Surrogate-model predictions

3C-SiC, diffusion of Si-site Fe via Si vacancies, triply positive
functional: ML-estimated r2SCAN
migration barrier: 5.89 eV

tetragonal ZrO2, diffusion of O-site As via O vacancies, singly negative
functional: estimated r2SCAN
migration barrier: 3.02 eV